Estimates, from a fitted model

compound | ML-estimated Debye θ [K]
CaGeP<sub>2</sub>, 318
Mg<sub>2</sub>Nb, 358
AlCo<sub>3</sub>Cl (Pm-3m, #221), 335
TmZnCu<sub>4</sub>, 297
Eu<sub>0.03</sub>Sr<sub>0.27</sub>Cr<sub>4</sub>Sb<sub>12</sub>, 249
SnSb<sub>2</sub>Mo<sub>5</sub>, 344
EuFe<sub>2</sub>Si<sub>2</sub>, 365
Ba<sub>2</sub>Mg<sub>3</sub>P<sub>2</sub>S<sub>2</sub>, 327
TaPtTe<sub>5</sub> (Cmcm, #63), 164
Ca<sub>0.1</sub>Sr<sub>0.9</sub>PPd<sub>3</sub>, 226
GdCu<sub>12</sub>, 310
Nb2CaN (Cmcm), 361
DyPt2B2C, 343
SrNi5Sb3, 286
Hf<sub>0.61</sub>Ni<sub>0.39</sub>, 222
Mn<sub>2</sub>Pt, 332